Learned estimates of DFT results (not simulated directly).

Ce4MgNi3P6N2 in P-1, #2 by ML-GW (G0W0 from r2SCAN) → estimated energy band gap 0.28 eV
BaCe2ZnN4 in Cmcm, #63 by ML-hybrid DFT (HSE06) → estimated energy band gap 2.16 eV
LaLi16Ga8Al7Te32 in P-4, #81 by ML-HSEsol → estimated energy band gap 2.46 eV
TbAs3Te6 in P2_1/m, #11 by ML-hybrid DFT (HSE06) (remark: 4f levels left out) → estimated energy band gap 0.61 eV
Li2Nb4O11 in C2, #5 by ML-DD-r2SCANH → estimated energy band gap 4.70 eV
BeSO4 in I-4 by ML-hybrid DFT (HSE06) → estimated energy band gap 9.24 eV
Zn2Sn2SbP3 in C2 by ML-HSE06 with spin-orbit coupling → estimated energy band gap 0.99 eV
Nd8Ti3Cu2Se8O12 in C2/m, #12 by ML-hybrid DFT (HSE06) (remark: 4f levels left out) → estimated energy band gap 0.51 eV
In4Te3Se in P2/c by ML-hybrid DFT (HSE06) → estimated energy band gap 0.00 eV
Ag2CdSiTe4 in I-4 by ML-hybrid DFT (HSE06) → estimated energy band gap 1.50 eV
AuInSe2 in R-3m, #166 by ML-hybrid DFT (HSE06) → estimated energy band gap 0.94 eV
SrLaF7 in P-1, #2 by ML-hybrid DFT (HSE06) → estimated energy band gap 4.00 eV